Approximate values from a learned model for real and hypothetical materials (not first-principles results):

the (100) SrNi3Zn9 surface (space group No. 12) was studied in ML-r2SCAN meta-GGA, where its surface energy equals 1.1 J/m2. A dilute Mn solute in Re (space group P63/mmc) was studied in ML-r2SCAN meta-GGA, where its heat of solution from its element equals 0.2 eV. amorphous Si16.4Mg10.2Ta5.8Al4O63.6 was studied in ML-r2SCAN meta-GGA (remark: a learned potential made the glass), where its estimated gap with tail states equals 4.1 eV. A substitutional N impurity at the O site (N_O) in lithium scandate (LiScO2) (space group No. 166) was studied in ML-HSE06 hybrid DFT (remark: further charges may be stable), where its transition level above valence band (0/-1) equals 1.9 eV.